Estimates, from a fitted model

ML-estimated bulk modulus [GPa]
Nb2SiAs: 174
SrCu3Ge4O12: 209
WS1.69Se0.31: 58
SrSb2: 32.9
Re0.95Ir0.05: 377
SrHf9Be13Co3: 122
LaMn0.12Ga0.88O3 (No. 62): 169
Mg3As1.99Te0.01: 52
Fe6.66Ba0.0028Mg0.2772Si4O16: 148
RuBr2 (No. 58): 26.2
Au2(CrO4)3: 23.2
HfTa2: 147
Ca1.22Mg0.987Fe0.01Mn0.002C2O5.781 (No. 148): 96
RbC3Br13: 8.1
Ir0.58Rh0.42: 315
Cu4Ta2O9: 114
Al0.1Co0.9O2H: 155
CoVRuAl: 227
Ba2PbTl2(CuO4)2 (No. 139): 100
Ti0.13Fe2.87O4: 181
Ba3Tl2B2O7: 49.7
InCuS: 56
LiHg4: 33.9
Mg2Cr3N: 125